These calculated values have been blurred a little, so none is exact

{"formula": "monoclinic HfO2", "case": "complex formed by oxygen-site sulfur and hafnium-site aluminum", "xc": "approximate hybrid DFT (HSE06)", "remark": "a level of Al_Hf–S_O may be missing", "(+3/-1) defect level above the top of the valence band [eV]": 2.32}